Estimates from a network trained on simulations for materials that may not exist

With ML-DFT-r2SCAN, we obtain for glassy In–Zn–Sn–Hf–O (22.7 at.% In, 8 at.% Zn, 5.6 at.% Sn, 3.6 at.% Hf and 60.2 at.% O) (remark: a learned potential made the glass) a static dielectric constant ε_0 of 16.2.

Calculations on glassy MgSeS (atomic ratio Mg:Se:S = 28:31:41) with ML-DFT-r2SCAN (remark: a learned potential made the glass) yield a static dielectric constant ε_0 of 9.4.

Calculations on amorphous Al52Zr41Hf7 oxide with ML-DFT-r2SCAN (remark: a learned potential made the glass) yield a static dielectric constant ε_0 of 15.6.

With ML-DFT-r2SCAN, we obtain for glassy Si–B–O–N (26.9 at.% Si, 8.5 at.% B, 60.7 at.% O and 3.9 at.% N) (remark: a learned potential made the glass) a static dielectric constant ε_0 of 3.82.